{"compound": "barium iridium arsenide BaIr2As", "space_group": "R-3m", "method": "ML-r2SCAN+rVV10", "bulk modulus B0 [GPa]": 112}
{"compound": "YZn12Si4Ni3Pd2", "space_group": "Immm", "method": "ML-r2SCAN", "bulk modulus B0 [GPa]": 125}